Machine-learning estimates, not calculations

Ni2Si(101)/Ag2O3(110) stack by estimated r²SCAN+rVV10 (remark: this method failed a lab check: work of separation) -> work per unit area to separate the interface into two free surfaces 5.08 J m⁻²
HoTe(100)/cubic GeTe(100) stack by estimated r²SCAN+rVV10 (remark: this method failed a lab check: work of separation) -> work per unit area to separate the interface into two free surfaces 1.13 J m⁻²
TaN(10-10) [P-6m2]/PdP2O6(010) stack by estimated r²SCAN+rVV10 (remark: this method failed a lab check: work of separation) -> work per unit area to separate the interface into two free surfaces 1.11 J m⁻²
Al(110)/CaBr2(110) stack by estimated r²SCAN+rVV10 (remark: this method failed a lab check: work of separation) -> work per unit area to separate the interface into two free surfaces 0.24 J m⁻²
PdGa(100)/Ba2NF(01-12) stack by estimated r²SCAN+rVV10 (remark: this method failed a lab check: work of separation) -> work per unit area to separate the interface into two free surfaces 0.68 J m⁻²
Cmcm HfTe5(010) on R-3m NaTmS2(0001) by estimated r²SCAN+rVV10 (remark: this method failed a lab check: work of separation) -> work per unit area to separate the interface into two free surfaces 0.38 J m⁻²
ZrNi3(10-10)/PbSe(111) stack by estimated r²SCAN+rVV10 (remark: this method failed a lab check: work of separation) -> work per unit area to separate the interface into two free surfaces 2.07 J m⁻²
Im-3m W(100) on R-3m RbNdS2(10-11) by estimated r²SCAN+rVV10 (remark: this method failed a lab check: work of separation) -> work per unit area to separate the interface into two free surfaces 1.11 J m⁻²
I4/mmm TiAl3(112) on I4/mmm NbPd3(001) by estimated r²SCAN+rVV10 -> work per unit area to separate the interface into two free surfaces 4.15 J m⁻²
K(110)/TaB(111) by estimated r²SCAN+rVV10 (remark: this method has passed no lab check, and failed one on pairs that react) -> reversible work per unit area to separate the interface into two free surfaces 1.06 J m⁻²
P4/mmm FePt(101) on P-3m1 BaMg2Sb2(10-11) by estimated r²SCAN+rVV10 (remark: this method failed a lab check: work of separation) -> work per unit area to separate the interface into two free surfaces 1.51 J m⁻²
Al(111)/CaTiO3(100) by estimated r²SCAN+rVV10 (remark: this method failed a lab check: a work of adhesion's change between two substrates) -> reversible work per unit area to separate the interface into two free surfaces 1.05 J m⁻²
Zr3Al3C5(0001)/PtSi(101) stack by estimated r²SCAN+rVV10 -> work per unit area to separate the interface into two free surfaces 2.92 J m⁻²
Li(100)/Mg3Sb2(10-11) stack by estimated r²SCAN+rVV10 (remark: this method failed a lab check: work of separation) -> work per unit area to separate the interface into two free surfaces 1.05 J m⁻²
Ag(001)/NaF(110) by estimated r²SCAN+rVV10 (remark: this method failed a lab check: a work of adhesion's change between two substrates) -> reversible work per unit area to separate the interface into two free surfaces 0.49 J m⁻²
Ba3SiO5(110)/Zn2PN3(100) stack by estimated r²SCAN+rVV10 -> work per unit area to separate the interface into two free surfaces 1.65 J m⁻²
Sm(0001)/Pm(0001) stack by estimated r²SCAN+rVV10 -> work per unit area to separate the interface into two free surfaces 2.12 J m⁻²
La2O2Se(0001)/TiS2(0001) stack by estimated r²SCAN+rVV10 -> work per unit area to separate the interface into two free surfaces 0.52 J m⁻²
YIr2(111)/WS2(0001) stack by estimated r²SCAN+rVV10 (remark: this method failed a lab check: work of separation) -> work per unit area to separate the interface into two free surfaces 1.64 J m⁻²
P63/mmc Sr(0001) on Im-3m Mo(100) by estimated r²SCAN+rVV10 -> work per unit area to separate the interface into two free surfaces 1.69 J m⁻²
P63/mmc BN(0001) on P-62m NaO(10-10) by estimated r²SCAN+rVV10 -> work per unit area to separate the interface into two free surfaces 0.46 J m⁻²
Li(110)/YVO4(100) by estimated r²SCAN+rVV10 (remark: this method failed a lab check: a work of adhesion's change between two substrates) -> reversible work per unit area to separate the interface into two free surfaces 1.21 J m⁻²
SnO2(101)/trigonal La2O3(01-11) stack by estimated r²SCAN+rVV10 -> work per unit area to separate the interface into two free surfaces 1.56 J m⁻²
trigonal La2O3(0001)/Mg3BN3(10-12) stack by estimated r²SCAN+rVV10 -> work per unit area to separate the interface into two free surfaces 1.68 J m⁻²